Properties predicted by machine learning for known or invented materials

MoFe$_3$B$_4$ (No. 6) by ML-r2SCAN meta-GGA → predicted E$_g$ 0.00 eV
ZrSc$_2$V$_3$O$_{10}$ (No. 9) by ML-r2SCAN meta-GGA → ε$_{elec}$ from r2SCAN 6.62
Sr3VO5 (I4/mcm) by ML-r²SCAN+U → formation energy -3.02 eV per atom
Cu$_2$SiS$_3$ (No. 36), (010) slab by ML-r2SCAN meta-GGA → surface formation energy 0.41 J/m2
Mg$_4$PBr$_5$ (No. 141) by ML-r²SCAN+rVV10 → formation energy -1.45 eV per atom
amorphous Si66Al28Ti6 oxide by ML-r2SCAN meta-GGA (remark: a learned potential made the glass) → predicted bandgap with tail states 3.36 eV
WNi3 (I4/mmm), (112) surface by ML-r2SCAN meta-GGA → surface formation energy 2.63 J/m2
MgScZrN3 (C2/m), (001) surface by an ML model of the study of adsorption in HSE06+D4 (starting from r²SCAN+rVV10's structures) → O adsorption energy (HSE06+D4) 1.47 eV